Estimated by a model fitted to DFT

monoclinic HfO$_2$ (#14), F$_{O}$–Li$_{i}$ complex; ML-HSE06 (remark: shallow levels aren't counted); transition level above valence band (+2/0) 5.02 eV
SiC (F-43m), Sn migration by the interstitial mechanism, 3C, charge 0; ML-r2SCAN; migration barrier 2.25 eV
rutile TiO$_2$, N$_{O}$–H$_{i}$ complex; ML-predicted HSE06; binding energy (positive if they attract) (N_O(-1) + H_i(+1) → N_O–H_i(0)) 0.39 eV
cubic In$_2$O$_3$, Sc$_{In}$–O$_{i}$ complex; surrogate HSE06; binding energy (positive if they attract) (between neutral defects) 0.56 eV